Estimated by a model fitted to DFT

At the surrogate HSE06 level, Ta_Ca bound to a nearest-neighbour Ca vacancy in charge state +1 in CaF2 in Fm-3m (fluorite-type) shows a diffusion barrier of 2.91 eV.

At the estimated r2SCAN level, S_F–V_F pair, q = 0 in orthorhombic YF3 shows a migration barrier of 1.19 eV.

At the ML-estimated HSE06 level, silver replacing a hafnium atom next to arsenic in place of one zirconium atom in Hf0.5Zr0.5O2 in hafnia's polar orthorhombic form, with Hf and Zr in alternate (001) planes (remark: shallow levels aren't counted) shows a E(-1/-2) − E_VBM of 1.63 eV.

At the estimated HSE06 level, the Mg_Ga-Cr_i pair in wurtzite GaN (remark: shallow levels aren't counted) shows a transition level above valence band (+1/0) of 2.25 eV.